ML-r2SCAN meta-GGA gives LiBaInI₆ [P3̄1c, trigonal] an effective mass of a hole (m*_h) of 2.89 m_e.
ML-r²SCAN+rVV10 predicts that tetragonal Mo₂B (101) on a HfO₂ (010) [Pbca] substrate (remark: this method failed a lab check) has a work of separation of 2.44 J/m².
ML-HSE06 hybrid DFT predicts that amorphous Sb67Ta22Sc11 oxynitride with 37% N (remark: a learned potential made the glass) has a predicted bandgap with tail states of 2.78 eV.
ML-r2SCAN meta-GGA gives ZnPdTeO₆ [P2₁2₁2, orthorhombic] a high-frequency dielectric constant ε_∞ (r2SCAN) of 6.47.
ML-r²SCAN+rVV10 with HSE06 band edges gives triclinic CaGe₂O₅ (010) with a tetragonal FePt (101) overlayer (remark: this method failed a lab check) a Φ_Bn of 0.88 eV.
ML-r²SCAN+U and HSE06 gives Ta₈Bi₃MoO₂₄ [P3₂, trigonal] a high-frequency dielectric constant of 5.46.
ML-r2SCAN meta-GGA predicts that CsCu₅SiPAu [P4/nmm, tetragonal] has a Drude plasma energy ħΩ_p of 4.20 eV.
ML-r²SCAN with HSE06's shift predicts that (SiO₂)₀.₈₁₇(Al₂O₃)₀.₁₁₈(Y₂O₃)₀.₀₆₅ glass (remark: a learned potential made the glass; this method failed a lab check) has a predicted Tauc gap of 6.66 eV.
ML-r2SCAN meta-GGA gives Ti3Ta on amorphous Al2O3 (remark: a learned potential made the glass; this method failed a lab check) an effective workfunction Φ_eff of 3.73 eV.
ML-r2SCAN meta-GGA predicts that Li₂CaLaSn₆Sb₄ [P1, triclinic] has a bulk modulus B of 38.6 GPa.
ML-r²SCAN+rVV10 with HSE06 band edges predicts that the tetragonal Ba₃In₂O₆ (001)/tetragonal Zr₃GeO₈ (001) heterojunction has a barrier height for holes going from Ba₃In₂O₆ to Zr₃GeO₈ of 1.11 eV.
ML-r²SCAN+rVV10 gives RbAgHfO₃ [P2₁/m, monoclinic] a modulus of rigidity of 25.8 GPa.